Machine-learning estimates, not calculations

Crystal; Theory; Remark; Interfacial work of separation [J/m^2]
Ag (001) on Mg-ended MgB₂ (0001); ML-predicted r2SCAN+rVV10; this method has passed no lab check, and failed one on pairs that react; 2.29
Li (111)/SnWO₄ (010); ML-predicted r2SCAN+rVV10; this method failed a lab check: work of separation; 2.16